Machine-learning estimates, not calculations

Compound & Symmetry & System & Functional & Remark & Result \\
\hline
monoclinic gallium sesquioxide & - & Ge$_\text{Ga}$-Ga$_\text{i}$ complex & estimated HSE & shallow levels aren't counted & (2+/0) defect level above the top of the valence band 4 eV \\
corundum (aluminum(III) oxide) & - & La$_\text{Al}$-Li$_\text{Al}$ complex & ML-HSE & - & binding energy E$_{b}$ for neutral defects (energy released on pairing) 1.46 eV \\
garnet Y$_{3}$Al$_{5}$O$_{12}$ & Ia-3d & zirconium diffusing interstitially, q=+2 & ML-predicted r²SCAN & - & migration barrier 1.26 eV \\
4H-SiC & P63mc & As on C's site next to N on C's site & estimated HSE & shallow levels aren't counted & (2+/0) defect level above the top of the valence band 2.73 eV \\
rutile TiO2 & P42/mnm & vacancy of Ti next to interstitial Mn & ML-estimated HSE & shallow levels aren't counted & (3+/0) defect level below the bottom of the conduction band 2.58 eV \\
C & Fd-3m & Ag migration by the vacancy mechanism, diamond-cubic, on C's site, paired with a vacancy of C, charge 0 & ML-r²SCAN & - & migration barrier 8.54 eV \\
monoclinic hafnium zirconate & Pc & Ca$_\text{Zr}$-Y$_\text{Hf}$ complex, ordered alloy phase & ML-estimated HSE & shallow levels aren't counted & acceptor ionization energy (0/-) 0.92 eV \\
wurtzite gallium mononitride & P6$_{3}$mc & C$_\text{Ga}$-Re$_\text{Ga}$ complex & ML-HSE & - & binding energy E$_{b}$ for E$_{F}$ at midgap (energy released on pairing) 0.24 eV \\
m-zirconium(IV) oxide & - & Mg$_\text{Zr}$-Mn$_\text{Zr}$ complex & ML-estimated HSE & shallow levels aren't counted & (2-/3-) defect level above the top of the valence band 2.37 eV \\
2H-moly disulfide & - & Cu$_\text{i}$-Li$_\text{i}$ complex & ML-HSE & shallow levels aren't counted & donor ionization energy (+/0) 0.61 eV \\
orthorhombic yttrium(III) fluoride & Pnma & tantalum diffusing interstitially, q=+5 & ML-estimated r²SCAN & - & migration barrier 2.64 eV \\
rutile tin(IV) oxide & - & As$_\text{Sn}$-Si$_\text{Sn}$ complex & estimated HSE & shallow levels aren't counted & (2+/+) defect level below the bottom of the conduction band 2.51 eV \\